# Learned estimates of DFT results for known or invented materials

## KNaEuNbO$_{5}$ (space group No. 129), at T = 300 K
ML-DFT-r2SCAN results
frequency below which heat is carried (90%): 255 cm-1

## SrY$_{2}$Ge$_{3}$O$_{10}$ (space group No. 11), at T = 300 K
ML-DFT-r2SCAN results
frequency below which heat is carried (90%): 161 cm-1